Estimates from a network trained on simulations for possibly hypothetical materials (not simulated directly).

According to ML-DFT-r2SCAN, amorphous Lu0.72B0.28O0.77N0.49 (remark: a learned potential made the glass) has a static dielectric constant of 15.1.
According to an ML model of a dielectric-dependent hybrid + SOC, β-Al1.5In0.5O3/β-Al0.5Ga1.5O3 on β-Al1.5Ga0.5O3(010) (remark: this method failed a lab check) has an electron barrier from the first layer into the second of -0.22 eV.
At the ML-r²SCAN+rVV10 level, amorphous Si75W16Al9 oxynitride with 16% N (remark: a learned potential made the glass) shows a formation energy of -2.50 eV/atom.
At the ML-DFT-PBEsol level, a (210) slab of Au2ZrIn in No. 225 shows a work function of 4.35 eV.
According to ML-r²SCAN+rVV10, AgHg2GaS4 in No. 82 has a predicted band gap of 0.45 eV.
At the ML-HSE06 on a learned potential's paths level, F migration by the vacancy mechanism in Ca3La(CN2)2F5 in Cm (charge: -1, path: the easiest) shows a migration barrier of 0.62 eV.
According to ML-r²SCAN+rVV10, a (0001) slab of Sr7ZnTa32O88 in No. 149 has an ionization potential of 6.49 eV.
According to ML-DFT-r2SCAN, amorphous (Y2O3)0.679(Sc2O3)0.156(SiO2)0.165 (remark: a learned potential made the glass) has a predicted gap with tail states of 4.10 eV.
At the ML-r²SCAN+U level, a (112) slab of PaPO4 in No. 63 (from the bulk band edges) shows an ionization potential of 4.70 eV.
At the ML-DFT-r2SCAN level, Pd and Sc on each other's sites in Sc2Pd in No. 194 (charge: 0) shows an energy to exchange two nearby atoms of 1.60 eV.
According to ML-DFT-r2SCAN, Yb5Ag2C2 in No. 55 has a predicted band gap of 0.00 eV.
At the ML-DFT-HSE06 level, La3AlSe6 in No. 36 shows a predicted band gap of 2.71 eV.